Estimates for ideal, clean interfaces

surrogate r2SCAN+rVV10 gives hexagonal ThIr5 (10-10) on orthorhombic Pd7Se4 (110) an ideal work of separation (W_sep) of 3.61 J/m^2.
surrogate r2SCAN+rVV10 predicts that Fm-3m Pt(100) on Cmcm CaPtO3(011) (remark: this method failed a lab check: work of separation) has an ideal work of separation (W_sep) of 2.47 J/m^2.